These calculated values have been blurred a little, so none is exact

ordered Hf0.5Zr0.5O2 (#7), complex formed by Al incorporated on the Hf sublattice and W incorporated on the Hf sublattice, an ordered alloy by approximate HSE06 → (2+/+) CTL above the VBM 0.99 eV
zinc-blende CdTe (F-43m), Ag on Cd's site by approximate HSE06 → (0/-) CTL above the VBM -0.25 eV
rutile GeO2 (#136), interstitial Ti diffusion, +4 charge state by approximate r2SCAN (remark: In r2SCAN a form with the displaced host atom further from the guest, or the host further rearranged, lies up to 0.3 eV below the lowest compact form) → [0 0 1] migration barrier 0.97 eV
BN (#216), complex formed by Mg incorporated on the B sublattice and Si incorporated on the B sublattice by approximate HSE06 → Eb (neutral defects, positive means attraction) 5.74 eV
bcc Ta (#229), vacancy-mediated Al diffusion on the Ta sublattice by approximate r2SCAN → migration barrier for 3D percolation 0.42 eV
wurtzite GaN, complex formed by O incorporated on the N sublattice and a vacant N site by approximate HSE06 → Eb (O_N^+ + Va_N^+ ⇌ (O_N-Va_N)^2+, positive means attraction) -0.2 eV
2H-WS2 (P63/mmc), Mo on W's site next to O on S's site by approximate HSE06 → Eb (neutral defects, positive means attraction) 0.37 eV
monoclinic HfO2, complex formed by Al incorporated on the Hf sublattice and Sn incorporated on the Hf sublattice by approximate HSE06 → Eb (neutral defects, positive means attraction) 0.43 eV
α-Al2O3 (#167), complex formed by Si incorporated on the Al sublattice and Zn incorporated on the Al sublattice by approximate HSE06 → Eb (neutral defects, positive means attraction) 7.47 eV
diamond (C), complex formed by a B substitutional and a Sn substitutional by approximate HSE06 → Eb (B_C^- + Sn_C^0 + h⁺ ⇌ (B_C-Sn_C)^0, positive means attraction) 1.64 eV
zincblende Si0.5Ge0.5, complex formed by As incorporated on the Si sublattice and P incorporated on the Ge sublattice, an ordered alloy by approximate HSE06 (remark: As_Si–P_Ge(+2) can rearrange into a lower defect; As_Si–P_Ge can rearrange into a lower defect) → (2+/+) CTL above the VBM 0.92 eV
alpha-quartz SiO2 (#154), complex formed by Ge incorporated on the Si sublattice and S incorporated on the O sublattice by approximate HSE06 (remark: Ge_Si–S_O(+3) may not be converged; the host may rearrange around Ge_Si–S_O(+3); S_O(+2) may not be converged; the host may rearrange around S_O(+2)) → Eb (Ge_Si^0 + S_O^2+ + h⁺ ⇌ (Ge_Si-S_O)^3+, positive means attraction) 1.62 eV